All results below come from a machine-learned surrogate that estimates what the named method would give; none is a calculation or measurement. Some random noise has been added.

The minimum segregation energy (interface minus semiconductor interior, at the most favourable site) that estimated r2SCAN assigns to Te on the Si sublattice at the interface of Cr3Si (A15) on Si(001) (remark: an idealized interface) is -1.9 eV.
Modelling one Mo atom in an interstitial position placed at the amorphous Zr0.9Al0.1O1.95-on-Si(001) interface (remark: an idealized interface; a learned potential made the glass) with estimated r2SCAN, one finds that the segregation energy (energy change on moving the dopant from inside the semiconductor to its most stable interface site) is 0.1 eV.
[estimated HSE06] The binding energy of the added interstitial for a monovacancy with four Si substituted in its first shell in Ge after capturing one Nb atom in an interstitial position (remark: all defects neutral) is 3.3 eV.
For Ca(001)/Hf-ended aluminium diboride-type HfB2(0001) with 8.6e14 S atoms per square centimetre between film and substrate (remark: this method has passed no lab check, and failed one on pairs that react), estimated r2SCAN+rVV10 gives the interfacial work of separation (both surfaces relaxed, impurity retained by the one that binds it more strongly) as 1.84 J/m2.
Within the estimated r2SCAN+rVV10 approximation, the work of separation for the Sr(001)/rock salt-type ZrC(001) interface after the addition of 7.0e14 atoms/cm² of H (remark: this method has passed no lab check, and failed one on pairs that react) takes the value about 1.17 J/m2.
If you need the film-substrate work of separation (including relaxation, with the impurity remaining on the surface where it is more stable) for Ag(001) deposited over an amount of F equivalent to 0.55 ML on Al-ended Ti2AlN(0001) (211 MAX structure) (remark: this method has passed no lab check, and failed one on pairs that react), estimated r2SCAN+rVV10 gives 1.0 J/m2.
Applied to the SiS2V complex in germanium, estimated HSE06 gives the total binding energy (fully separated minus clustered, neutral charge states throughout) as 3.9 eV.
For the Mn_i defect in the first coordination shell of a single Nb interstitial in C (Fd-3m), the neutral-pair binding energy expected from estimated HSE06 is about 4.9 eV.
Q: What is the estimated HSE06 pair stabilization energy (energy saved by combining two neutral defects into a neutral complex) for the nearest-neighbour pair of the Fe_Ge substitutional defect and substitutional Ga on the Si site in SiGe, ordered as zinc blende (the real alloy is random)? A: about 0.0 eV.
In the estimated r2SCAN description of rhombohedral perovskite-type LaAlO3(11-20) coated with W(110), with C at a dose of 7.4e14 cm^-2 at the boundary (remark: not checked against measurements), the work of adhesion (energy per area to part the interface into relaxed surfaces, leaving the impurity where the energy is lower) is about 1.02 J/m2.
For a system consisting of Ag substituting for Si directly beside Y substituting for Ge in SiGe, the estimated HSE06 defect binding energy (pair and separate parts all uncharged, positive means bound) is about 2.3 eV.
Our estimated r2SCAN+rVV10 estimate of the relaxed work of separation (cost per unit area of detaching the film, with the impurity on the more favourable face) for the Pb(111)/TaN(10-10) (tungsten carbide structure) interface with 8.3e14 atoms/cm² of Mg (remark: this method has passed no lab check, and failed one on pairs that react) is 1.55 J/m².
As for a single Al interstitial at the junction of amorphous SiO1.22N0.52 and Si(001) (remark: an idealized interface; a learned potential made the glass), the solute segregation energy (energy with the dopant at its preferred interface site less that with it in the semiconductor) with estimated r2SCAN comes out at -2.0 eV.
